Neural-network predictions for known or invented materials (not simulated directly).

We ran ML-r2SCAN on MgYGe₁₀ in Cm and found that its estimated band gap is 0.00 eV.
When SnBa₂Te₂O₂ in P2₁/m (at 300 K) is calculated with ML-r²SCAN+rVV10, the isotopically pure lattice thermal conductivity is 1.78 W/(m K).
When a dilute Si impurity in Ca in Im-3m is calculated with ML-r2SCAN, the heat of solution from its element is -0.38 eV.
When a film of TaCa on amorphous ZrO₂, interfacial oxygen 2 nm⁻² is calculated with ML-r2SCAN (remark: a learned potential made the glass; this method failed a lab check), the effective work function is 3.51 eV.
When amorphous hafnium gallium indium tin oxide (Hf₀.₃₄Ga₀.₂₈In₀.₂₁Sn₀.₁₇O₁.₇₅₅) is calculated with ML-r2SCAN (remark: a learned potential made the glass), the static dielectric constant is 15.5.
We ran ML-r²SCAN+rVV10 with HSE06 band edges on a film of orthorhombic ScAlN₂ (010) [wurtzite (10-10)] on orthorhombic P (010) and found that its valence offset (film less substrate) is -1.53 eV.
We ran ML-r²SCAN+rVV10 on orthorhombic TiSi (210) grown on cubic Cu₃TaTe₄ (110) (remark: this method failed a lab check) and found that its work of separation is 1.00 J/m².
We ran ML-r2SCAN on NaCHN₄·H₂O(100) surface in Pmma and found that its ionization potential is 5.92 eV.